Surrogate-model predictions

P63/mmc Sm(0001) on R-3c Zr3O(0001)
functional: estimated r²SCAN+rVV10
work of interfacial separation: 2.9 J m-2

YAg(100)/InGaN2(100) [wurtzite (11-20)] interface
functional: estimated r²SCAN+rVV10
remark: this method failed a lab check: work of separation
work of interfacial separation: 3.3 J m-2

V2AlC(0001)/HfSi(001) interface
functional: estimated r²SCAN+rVV10
work of interfacial separation: 4 J m-2

Ti(0001)/Cu2CdSiTe4(001) interface
functional: estimated r²SCAN+rVV10
remark: this method failed a lab check: work of separation
work of interfacial separation: 2.5 J m-2

W2C(010)/Au(111) interface
functional: estimated r²SCAN+rVV10
work of interfacial separation: 3.3 J m-2

Co(0001)/TiSi2(001) (C54 type)
functional: estimated r²SCAN+rVV10
remark: this method has passed no lab check, and failed one on pairs that react
work of separation (WoS): 4.4 J m-2

Ir(111)/scheelite-structured PbWO4(101)
functional: estimated r²SCAN+rVV10
remark: this method failed a lab check: a work of adhesion's change between two substrates
work of separation (WoS): 0.8 J m-2

Cu3Au(111)/B-terminated aluminium diboride-structured VB2(0001)
functional: estimated r²SCAN+rVV10
remark: this method has passed no lab check, and failed one on pairs that react
work of separation (WoS): 3.2 J m-2

ZrRu(100)/YGa2(0001) interface
functional: estimated r²SCAN+rVV10
work of interfacial separation: 3.8 J m-2

Th(100)/ZrGe2(010) interface
functional: estimated r²SCAN+rVV10
work of interfacial separation: 3 J m-2

orthorhombic CaSnO3(010)/SiGe(110) interface
functional: estimated r²SCAN+rVV10
work of interfacial separation: 2.4 J m-2

P-6m2 MoP(10-10) on Fm-3m Ir(110)
functional: estimated r²SCAN+rVV10
work of interfacial separation: 4.4 J m-2